# A fitted model's guesses for known or invented materials (not first-principles results)

Al<sub>3</sub>Au<sub>2</sub>Pr (space group P6/mmm) | ML-r2SCAN | phonon-limited resistivity at 300 K: 16 μΩ cm
ReLi<sub>2</sub>F<sub>6</sub> (space group P-31m) | ML-r2SCAN | predicted band gap: 2.5 eV